crystal & space group & case & theory & remark & result \\
\hline
Fe3GaAs & P-6m2, No. 187 & neutral Ga-site vacancy (V_{Ga}), Ga-rich chemical potentials & ML-r²SCAN & - & E_form 1.71 eV \\
amorphous Si73Al21P6 oxynitride with 62% N & - & - & ML-r2SCAN+rVV10 & a learned potential made the glass & formation energy -1.74 eV atom⁻¹ \\